# Values estimated by a neural network (not simulated directly)

compound; space group; system; theory; remark; transition level above valence band (+1/0) [eV]
Be2Na4K2O5; P42/mnm; Ba(K); ML-HSE06; further charges may be stable; 4.02
Tl2CaSi3O10; P-1; Tl(Ca); ML-DD-RSH-CAM; further charges may be stable; 3.47
B4C; R-3m; Ga on C's site; ML-HSE06; further charges may be stable; 0.97
Bi4Ga2Sr3O12; Cc; Co(Ga); ML-HSE06; further charges may be stable; 0.69
ZnCdSiS4; I-4; Mn(Cd); ML-HSE06; further charges may be stable; 0.01
AgLaI2O7; C2/m; O(i); ML-HSE06; further charges may be stable; 0.89
C5H5AgReN3O3; P21212; V(N); ML-DD-RSH-CAM; further charges may be stable; 1.80
ScCuBaTe2Se; Cmcm; F(Te); ML-r²SCAN+rVV10 with HSE06 band edges; further charges may be stable; 1.00
ZnYPS; R-3m; V(S); ML-r²SCAN with HSE06 band edges; further charges may be stable; 1.13
Zn3YN3; P63/mmc; O(N); ML-HSE06; further charges may be stable; 1.86
ordered Hg0.5Cd0.5O; R-3m; Ti(Hg); ML-r²SCAN with HSE06 band edges; further charges may be stable; 1.69
SnZnLi2S4; I-4; Sn(Zn); ML-HSE06; further charges may be stable; 1.86
Al3Li3Te4Se2; P21/m; vanadium at the lithium position; ML-DD-RSH-CAM; further charges may be stable; 2.48
As2ZnSiSe4; Pmn21; Si(Zn); ML-r²SCAN with HSE06 band edges; further charges may be stable; 0.68
Ga2ZnSiP4; I-42m; V(P); ML-DD-RSH-CAM; further charges may be stable; 1.12
strontium selenite; P21/m; Cl(O); ML-HSE06; further charges may be stable; 2.93